Estimated by a model fitted to DFT

Task: estimate the surrogate HSE06 hybrid DFT result for C on Si's site next to Zn on Si's site in α-quartz SiO2 [P3221].
Answer: binding energy (positive if they attract) (C_Si(0) + Zn_Si(0) → C_Si–Zn_Si(0)) 1.32 eV

Task: estimate the surrogate HSE06 hybrid DFT result for Al on Sn's site next to interstitial Cl in rutile SnO2 [P42/mnm].
Answer: binding energy (positive if they attract) (Al_Sn(-1) + Cl_i(+1) → Al_Sn–Cl_i(0)) 1.1 eV

Task: estimate the surrogate r2SCAN meta-GGA result for Re migration by the vacancy mechanism in SiC [P63mc] (4H, on Si's site, paired with a vacancy of Si, charge -1).
Answer: migration barrier 4.08 eV

Q: What does ML-estimated HSE06 hybrid DFT give for the Ta_Ga-Sb_Ga complex in CuAu-I ordered GaInAs₂ [P4̄m2] (an ordered alloy)?
A: The binding energy (positive if they attract) (Fermi level at the conduction band's bottom) is 0.09 eV.

Task: estimate the ML-predicted HSE06 hybrid DFT result for As on B's site next to Mn on B's site in h-BN [P63/mmc].
Answer: binding energy (positive if they attract) (between neutral defects) 1.24 eV

Q: What does surrogate HSE06 hybrid DFT give for the Liᵢ-C_Y complex in cubic yttrium(III) oxide?
A: The binding energy (positive if they attract) (between neutral defects) is 3.03 eV.

Q: What does estimated HSE06 hybrid DFT give for the La_Ga-Cd_Ga complex in gallium(III) nitride (remark: shallow levels aren't counted)?
A: The transition level above valence band (0/-1) is 0.77 eV.

Q: What does surrogate HSE06 hybrid DFT give for Ge migration by the interstitial mechanism in CdTe [F-43m] (zinc-blende, charge -2)?
A: The migration barrier is 0.85 eV.

Q: What does ML-predicted HSE06 hybrid DFT give for Ag on Be's site next to Na on Be's site in alpha-BeO?
A: The binding energy (positive if they attract) (Ag_Be(0) + Na_Be(0) → Ag_Be–Na_Be(0)) is 0.81 eV.

Task: estimate the ML-HSE06 hybrid DFT result for the Siᵢ-P_Ge complex in zinc-blende SiGe (an ordered alloy).
Answer: binding energy (positive if they attract) (Fermi level at the conduction band's bottom) 0.83 eV

Task: estimate the ML-predicted r2SCAN meta-GGA result for barium diffusing interstitially in zinc-blende ZnS (q=+2).
Answer: migration barrier 1.01 eV

Task: estimate the estimated r2SCAN meta-GGA result for calcium diffusing interstitially in zinc-blende boron monoarsenide (q=+2).
Answer: migration barrier 2.27 eV